(311)-oriented ZnCr2S4 surface (Fd-3m, cubic); an ML model of the study of adsorption in HSE06+D4 (starting from r2SCAN+rVV10's structures); adsorption energy E_ads of CO calculated using HSE06 with the D4 dispersion correction -0.88 eV
Hf2Nb6InSi7 (F4_132, cubic); ML-PBEsol; shear modulus G 106 GPa
Rb3Mg2U4W2O19 (P2/m, monoclinic); ML-r2SCAN+U; predicted electronic band gap 0.80 eV
amorphous Co65B21Ga14; ML-r2SCAN (remark: a learned potential made the glass); energy of formation -0.01 eV per atom
ZrNi2P2 (I4/mmm), (001) surface; ML-RPBE; ΔE_Cl (RPBE) -1.56 eV
crystalline W3Ta/amorphous ZrO2 gate stack; ML-r2SCAN (remark: a learned potential made the glass); unrelaxed work of adhesion 3.49 J/m2
Cu2O(111)/CdF2(111) junction; ML-r2SCAN+rVV10 with HSE06 band edges; valence band discontinuity ΔEv (positive if higher in the film) 4.08 eV
LaLuO3/YLu0.5In0.5O3 interface (substrate: KNbO3(001)); an ML model of a dielectric-dependent hybrid with spin–orbit coupling (remark: this method failed a lab check); valence band discontinuity ΔEv (positive if higher in the first layer) 0.21 eV
tungsten carbide-structured MoC(10−11) covered by Pt3Sn(111); ML-r2SCAN+rVV10 (remark: this method failed a lab check); work of separation (WoS) 3.58 J/m2
(100)-oriented AgTc3O6(PO4)2 surface (P2_1/m, monoclinic), from the bulk band edges; ML-r2SCAN+U; ionisation energy 6.94 eV
R-3 MgTiO3(01-12) on Fd-3m CoCr2O4(111), fit 2; ML-r2SCAN+rVV10 with HSE06 band edges; valence band discontinuity ΔEv (positive if higher in the film) -1.96 eV
BaAl4Si3S4 (P1, triclinic), temperature: 300; ML-r2SCAN+rVV10; average LTC at 300 K excluding isotope scattering, from r2SCAN Boltzmann transport calculations 4.6 W/m-K